Estimates, from a fitted model

For each compound: ML-estimated formation enthalpy [eV per atom]; ML-estimated bulk modulus B [GPa]; ML-estimated total thermal conductivity [W/(m K)]; ML-estimated shear modulus [gigapascals]
calcium chromium nitride (CaCrN2): -1.0, 161, 12, 110
BaSO3: -2.5, 52, 2.4, 25
Ba5Li2Si4O14: -3.2, 79, 1.7, 40
potassium aluminum zinc fluoride (KAlZnF6): -3.4, 59, 2.6, 32
gadolinium rhenium oxide (Gd2Re2O7): -2.7, 178, 3.5, 90
cerium manganese gallium sulfide (Ce3MnGaS7): -1.9, 63, 1.3, 29
AgBSO: -1.1, 34.1, 1.4, 14
HgLaI2Br3: -1.4, 17.2, 0.39, 8